1. cordierite (Mg2Al4Si5O18), Mg-on-Si antisite defect: ML-r²SCAN with HSE06 band edges (remark: further charges may be stable) (0/-) defect level above the top of the valence band 2.2 eV
2. alpha-AlAsO4, Mg dopant on an Al site: ML-DD-RSH-CAM (remark: further charges may be stable) (0/-) defect level above the top of the valence band 3.5 eV
3. Ti3Ru4Sb2 (P-4m2), Ru self-interstitial: ML-r²SCAN+rVV10 with HSE06 band edges (remark: further charges may be stable) (0/-) defect level above the top of the valence band 0.5 eV
4. MgZnTe2 (P3), Li on Mg's site: ML-r²SCAN+rVV10 with HSE06 band edges (remark: further charges may be stable) (0/-) defect level above the top of the valence band 0.3 eV
5. PI3 (R-3), Se dopant on an I site: ML-r²SCAN+rVV10 with HSE06 band edges (remark: further charges may be stable) (0/-) defect level above the top of the valence band 1.0 eV
6. ZnV2O6 (C2/m), Ti dopant on a vanadium site: ML-r²SCAN with HSE06 band edges (remark: further charges may be stable) (0/-) defect level above the top of the valence band 1.1 eV
7. Ti2Ir2BiAs (Pm), C dopant on an As site: ML-HSE06 hybrid DFT (remark: further charges may be stable) (0/-) defect level above the top of the valence band 0.2 eV
8. In4Sn3O12 (P1), Cr dopant on a Sn site: ML-HSE06 hybrid DFT (remark: further charges may be stable) (0/-) defect level above the top of the valence band 2.0 eV
9. RbNa2BO3 (Pmmn), Si on B's site: ML-HSE06 hybrid DFT (remark: further charges may be stable) (0/-) defect level above the top of the valence band 4.0 eV
10. Ba3Al4O9 (R-3m), Ba vacancy: ML-r²SCAN with HSE06 band edges (remark: further charges may be stable) (0/-) defect level above the top of the valence band 0.9 eV
11. orthorhombic CaF2, Li dopant on a Ca site: ML-r²SCAN with HSE06 band edges (remark: further charges may be stable) (0/-) defect level above the top of the valence band 2.3 eV
12. Ba7CaSb4O18 (Imm2), interstitial H: ML-DD-RSH-CAM (remark: further charges may be stable) (0/-) defect level above the top of the valence band 5.1 eV